Rough figures, taken from calculations and perturbed at random

compound	space group	system	theory	remark	result
HfO2	Pca21	La on Hf's site next to N on O's site	approximate HSE06	La_Hf–N_O(+4) has rearranged away from the named sites; La_Hf–N_O(+4) may not be converged; the host may rearrange around N_O(+5); N_O(+5) may not be converged	charge-conserving binding energy for La_Hf(-1) + N_O(+5) → La_Hf–N_O(+4) 1.17 eV
4H-SiC	-	vacancy on the C sublattice immediately neighbouring the Si monovacancy	approximate HSE06	-	-2/-3 level below the conduction band minimum 0.36 eV